Estimated by a model fitted to DFT

monoclinic HfO2 (space group P21/c), As on Hf's site next to interstitial Li; ML-HSE (remark: shallow levels aren't counted); E_CBM - E(2−/0) 1.28 eV